ML-r2SCAN with HSE06 band edges predicts that Cr on Sb's site in Ti2Ni2GaSb (space group I-42d) (in the growth that favours it most) (remark: further charges may be stable) has a formation energy ΔE_f with the Fermi level at the center of the bandgap of 2.06 eV. ML-r2SCAN with HSE06 band edges gives Ca replacing Ag (Ca_Ag) in AgPbF4 (space group I4/mcm) (at the defect's most favorable μ limit) (remark: further charges may be stable) a formation energy ΔE_f with the Fermi level at the center of the bandgap of 0.55 eV. ML-r2SCAN with HSE06 band edges predicts that Br replacing Te (Br_Te) in Tl2ThTe3 (space group P6_3/mcm) (at the defect's most favorable μ limit) (remark: further charges may be stable) has a formation energy ΔE_f with the Fermi level at the center of the bandgap of 0.66 eV. an ML model of the study of a defect (r2SCAN, against HSE06's band edges) predicts that Mg on Al's site in Ga3AlN4 (space group Pm) (remark: further charges may be stable) has a ΔH_f of the defect at E_F = E_VBM + E_g/2 in its most favorable growth limit of 0.71 eV.